| Formula | Space group | System | Functional | Remark | Result |
|---|---|---|---|---|---|
| amorphous Ge26Si27Se47 | - | - | ML-r²SCAN+D3 | a learned potential made the glass | formation energy -0.15 eV per atom |
| ordered Ca0.5Sr0.5SiO3 | No. 15 | neutral Ca vacancy, Ca-rich | ML-r2SCAN | - | defect formation enthalpy ΔHf 11.32 eV |
| La1 Lu1 Se6 Si2 | No. 146 | - | ML-r2SCAN | - | compression modulus 17.9 GPa |
| CsCuSc2O4 | R-3m | - | ML-HSE06 | - | predicted bandgap energy 3.45 eV |
| c-BN(001)–Zr5Ge3 interface | - | - | ML-r2SCAN | - | interface energy E_int 3.32 J/m² |
| crystalline Be3MoN4 on amorphous HfO2 | - | - | ML-r2SCAN | a learned potential made the glass; this method failed a lab check | metal gate effective work function 4.01 eV |
| Al1 In1 O5 Sn1 | No. 186 | - | ML-r²SCAN+rVV10 | - | rigidity modulus 71 GPa |
| Au1 Cu9 Mg2 Pd1 Sc3 | No. 216 | - | ML-r2SCAN | - | unscreened plasma frequency 3.81 eV |
| B12 Fe2 Ni1 | No. 58 | - | ML-r2SCAN | - | compression modulus 261 GPa |
| a-Si0.8La0.2O1.16N0.5 gate dielectric on Si3Ge | - | - | ML-r²SCAN with hybrid band edges | a learned potential made the glass; this method failed a lab check | electron barrier height 2.50 eV |
| Hf3 Lu1 P12 Si1 V9 | No. 216 | - | ML-r2SCAN | - | enthalpy of formation -0.93 eV per atom |
| Pd(111)/Co2Si(101) interface, lattice match 4 | - | - | ML-r²SCAN+rVV10 | this method failed a lab check | W_sep 4.42 J/m² |
| barium orthovanadate(001) | No. 5 | from the bulk band edges | ML-r²SCAN+U | - | E_vac − E_VBM 4.77 eV |
| In0.8125Al0.1875As0.8125Sb0.1875/Al0.5Ga0.5As0.0625Sb0.9375 heterostructure (substrate: GaSb(001)) | - | - | ML-HSE06 with spin–orbit coupling | this method failed a lab check | CBO (Al0.5Ga0.5As0.0625Sb0.9375 − In0.8125Al0.1875As0.8125Sb0.1875) 1.03 eV |
| Tl6CdGe7Pb7O26 | Cm | - | ML-PBE0 | - | static k value 23.1 |
| Ba2InSbS2 | Pnma | (001) surface | ML-r2SCAN | - | E_vac − E_VBM 3.37 eV |